Estimated by a model fitted to DFT

beta-Si3N4, magnesium-scandium pair (Mg_Si–Sc_Si); estimated HSE (remark: shallow levels aren't counted); (0/−) defect level above the top of the valence band: 0.83 eV
cubic C (space group Fd-3m, no. 227), manganese-nickel pair (Mn_i–Ni_i); surrogate HSE (remark: shallow levels aren't counted); (+/0) defect level above the top of the valence band: 3.45 eV